Estimates, from a fitted model

Columns: ML-estimated band-gap energy [eV]; ML-estimated bulk modulus [GPa]
GePt2Se6 1.04 43.9
O4Sc2Sr 5.49 151
Ce0.05La1.95Ge2Se7 1.60 41.5
Cu0.45Ag0.375Au0.125InTe2 0.86 40.3
GeSb2Zn 0.54 57
Pb0.98Ag0.02Se 0.25 51
NaTbO4 3.80 61
AgSe2Y 1.86 54